# Neural-network predictions for materials that may not exist (not simulated directly)

## orthorhombic YNbO₂(WO₃)₂ [Cmce]
ML-r2SCAN results
hole mass: 1.70 m_0

## triclinic Rb₂Y₂HfSe₆ [P1̄]
ML-r²SCAN+rVV10 results
hole mass: 0.69 m_0

## rhombohedral BaAgCuF₆ [R3m]
ML-r²SCAN+U results
hole mass: 10.3 m_0

## monoclinic BaNp(SbO₄)₂ [C2/c]
ML-r2SCAN results
hole mass: 30.4 m_0

## monoclinic C₈H₁₁N₅ [Pm]
ML-r²SCAN+rVV10 results
hole mass: 5.1 m_0

## tetragonal C₁₂H₁₀SrN₂O₄ [I4₁22]
ML-r²SCAN+rVV10 results
hole mass: 6.3 m_0

## Cu2Ti2O5 [C2/m]
ML-r2SCAN results
hole mass: 5.3 m_0

## monoclinic AuSbO₄ [C2/c]
ML-r2SCAN results
hole mass: 3.3 m_0

## Nb2MoO6 [P42nm]
ML-r2SCAN results
hole mass: 1.68 m_0

## Ra3Mg2MnSnH8 [P-1]
ML-r2SCAN results
hole mass: 2.20 m_0

## KCoIrS3 [P21/m]
ML-r²SCAN+rVV10 results
hole mass: 4.4 m_0

## orthorhombic MgZnGeF₆ [Pca2₁]
ML-r2SCAN results
hole mass: 3.4 m_0

## rhombohedral FrGeCl₃ [R3m]
ML-r²SCAN+rVV10 results
hole mass: 0.248 m_0

## orthorhombic Cs₃SeHfS₉ [Cmce]
ML-r²SCAN+rVV10 results
hole mass: 3.8 m_0

## triclinic ScBF₆ [P1]
ML-r²SCAN+U results
hole mass: 16.1 m_0

## orthorhombic Li₅ReP₄ [Pnn2]
ML-r2SCAN results
hole mass: 0.99 m_0

## rhombohedral K₈Sr₉Si₁₀Cl₃O₄₂ [R3̄]
ML-r2SCAN results
hole mass: 15.2 m_0

## monoclinic C₆H₁₆Cl₆HfN₂Se₂ [P2₁/c]
ML-r²SCAN+rVV10 results
hole mass: 6.4 m_0

## triclinic C₁₀H₄O₂S₆ [P1̄]
ML-r²SCAN+rVV10 results
hole mass: 3.5 m_0

## monoclinic Sr₂Y₃TaSe₂O₇ [C2]
ML-r2SCAN results
hole mass: 1.24 m_0

## rhombohedral Ba₇HfAl₃B₃O₁₈ [R3̄]
ML-r2SCAN results
hole mass: 10.5 m_0

## orthorhombic Sr₄RhTaO₈ [Cmmm]
ML-r2SCAN results
hole mass: 2.21 m_0

## triclinic C₁₃H₁₂N₂O₃ [P1̄]
ML-r²SCAN+rVV10 results
hole mass: 8.7 m_0

## Ba3Mn2VO9 [P2/c]
ML-r²SCAN+U results
hole mass: 5.4 m_0

## trigonal Sc₂Bi₄S₉ [P3̄c1]
ML-r²SCAN+rVV10 results
hole mass: 0.57 m_0

## tetragonal NiSbO(PO₄) [P4̄]
ML-r2SCAN results
hole mass: 3.4 m_0

## monoclinic Ca₂RuWO₆ [P2₁/c]
ML-r²SCAN+U results
hole mass: 3.10 m_0

## trigonal BaAgTaO₆ [P3̄1c]
ML-r2SCAN results
hole mass: 3.6 m_0

## orthorhombic Ni₈Bi₇RhO₂₀ [P2₁2₁2]
ML-r²SCAN+U+rVV10 results
hole mass: 4.7 m_0

## cubic Ca₄AgTa₃O₁₂ [Im3̄m]
ML-r2SCAN results
hole mass: 1.65 m_0

## rhombohedral CsLaGeO₄ [R3̄m]
ML-r2SCAN results
hole mass: 4.9 m_0

## Rb2AgAs [Cmcm]
ML-r2SCAN results
hole mass: 3.3 m_0